Machine-learning estimates, not calculations

| Compound | Method | Remark | Work of separation [J/m^2] |
|---|---|---|---|
| HfS$_3$ (001) [P2$_1$/m] covered by PdTe (0001) [P6$_3$/mmc] | ML-r2SCAN+rVV10 | this method failed a lab check: work of separation | 0.6 |
| RuSb$_2$ (010) [Pnnm] covered by CrSb (10$\bar{1}$0) [P6$_3$/mmc] | ML-r2SCAN+rVV10 | this method failed a lab check: work of separation | 1.4 |